Machine-learning estimates, not calculations

- interface between Be(0001) and NiSi(210): ML-estimated r²SCAN+rVV10 (remark: this method has passed no lab check, and failed one on pairs that react) ideal work of separation 2.98 J/m^2